Machine-learning estimates, not calculations

fcc Cu(110)/cubic NaBr(100) / ML-r2SCAN+rVV10 (remark: this method failed a lab check: work of separation) / work per unit area to separate the interface into two free surfaces 0.5 J/m2
monoclinic Ni3Sn4(100)/hexagonal Sm(0001) / ML-r2SCAN+rVV10 / work per unit area to separate the interface into two free surfaces 3.1 J/m2
Y(0001) on a TiB(101) substrate / ML-r2SCAN+rVV10 (remark: this method has passed no lab check, and failed one on pairs that react) / reversible work per unit area to separate the interface into two free surfaces 3.3 J/m2
tetragonal TaRu(110)/rhombohedral YOF(01-12) / ML-r2SCAN+rVV10 (remark: this method failed a lab check: work of separation) / work per unit area to separate the interface into two free surfaces 1.7 J/m2
Pm-3m TiTc(100) on Pm-3m FeNi3(111) / ML-r2SCAN+rVV10 / work per unit area to separate the interface into two free surfaces 4.7 J/m2
TiSi2(021) (Cmcm)/perovskite NdGaO3(001) / ML-r2SCAN+rVV10 (remark: this method failed a lab check: work of separation) / work per unit area to separate the interface into two free surfaces 1.5 J/m2
tetragonal Hf5Te4(100)/tetragonal Zr3Ge(100) / ML-r2SCAN+rVV10 / work per unit area to separate the interface into two free surfaces 1.7 J/m2
hexagonal Hf(10-11)/tetragonal BaWO4(001) / ML-r2SCAN+rVV10 (remark: this method failed a lab check: work of separation) / work per unit area to separate the interface into two free surfaces 2 J/m2
Pm-3m Ni3Si(110) on Pnma BaBr2(001) / ML-r2SCAN+rVV10 (remark: this method failed a lab check: work of separation) / work per unit area to separate the interface into two free surfaces 1 J/m2
P4/mbm Hf3Ge2(100) on I4/mcm Ba3SiO5(001) / ML-r2SCAN+rVV10 (remark: this method failed a lab check: work of separation) / work per unit area to separate the interface into two free surfaces 1.8 J/m2
A15 W(100)/orthorhombic ScSi(010) / ML-r2SCAN+rVV10 / work per unit area to separate the interface into two free surfaces 3.4 J/m2
Pnma CaSnO3(010) on I4/mmm La2O2Te(102) / ML-r2SCAN+rVV10 / work per unit area to separate the interface into two free surfaces 1.7 J/m2
cubic Ti2C(100)/face-centered cubic Pd(110) / ML-r2SCAN+rVV10 / work per unit area to separate the interface into two free surfaces 4 J/m2
rock-salt ThGe(100)/trigonal Er2O2Se(01-11) / ML-r2SCAN+rVV10 (remark: this method failed a lab check: work of separation) / work per unit area to separate the interface into two free surfaces 1.1 J/m2
hexagonal C(0001)/hexagonal YCu5(11-21) / ML-r2SCAN+rVV10 / work per unit area to separate the interface into two free surfaces 0.8 J/m2
tetragonal CoPt(100)/orthorhombic Cu2SnTe3(101) / ML-r2SCAN+rVV10 / work per unit area to separate the interface into two free surfaces 2.6 J/m2
pyrite-type PdSb2(110)/trigonal BeF2(10-11) / ML-r2SCAN+rVV10 (remark: this method failed a lab check: work of separation) / work per unit area to separate the interface into two free surfaces 0.5 J/m2
ε-Cu15Si4(110)/cubic TlBr(110) / ML-r2SCAN+rVV10 (remark: this method failed a lab check: work of separation) / work per unit area to separate the interface into two free surfaces 0.9 J/m2
Pnma BaCO3(101) on F-43m ZnS(100) / ML-r2SCAN+rVV10 / work per unit area to separate the interface into two free surfaces 0.7 J/m2
P213 PtAl(100) on Im-3m Li(110) / ML-r2SCAN+rVV10 / work per unit area to separate the interface into two free surfaces 2.1 J/m2
hexagonal NbB2(0001)/cubic Li2Te(111) / ML-r2SCAN+rVV10 (remark: this method failed a lab check: work of separation) / work per unit area to separate the interface into two free surfaces 1.1 J/m2
tetragonal ZrS(001)/cubic Cu3NbS4(100) / ML-r2SCAN+rVV10 (remark: this method failed a lab check: work of separation) / work per unit area to separate the interface into two free surfaces 0.7 J/m2
cubic Ir(100)/orthorhombic BaI2(101) / ML-r2SCAN+rVV10 (remark: this method failed a lab check: work of separation) / work per unit area to separate the interface into two free surfaces 1 J/m2
cubic TiC(100)/cubic HfPdSn(100) / ML-r2SCAN+rVV10 (remark: this method failed a lab check: work of separation) / work per unit area to separate the interface into two free surfaces 2.4 J/m2